Values estimated by a neural network for materials that may not exist:

AgAuO2 [Pmmm, orthorhombic], neutral gold vacancy, Au-rich | ML-r²SCAN | variation of the total magnetic moment 0.18 Bohr magnetons
LiTlReCl6 [P-31c, trigonal] | ML-r2SCAN+rVV10 shifted to the HSE06 gap | Abbe number (νd) 12.7
Ba2Ca2Sb2S [I4/mmm] | ML-r2SCAN+rVV10 | electron effective mass along the c axis 0.86 m_0
MgCuPtO4 [Imma, orthorhombic], at 300 K | ML-r²SCAN | frequency below which phonons contribute 50% of κL 62.5 cm-1